These calculated values have been blurred a little, so none is exact

monoclinic HfO₂ [P2₁/c], (Y_Hf + Fᵢ) complex by approximate DFT-HSE06 (remark: Y_Hf–F_i can rearrange into a lower defect; F_i can rearrange into a lower defect) → association energy (energy released on pairing) for Fermi level in the middle of the gap 0.23 eV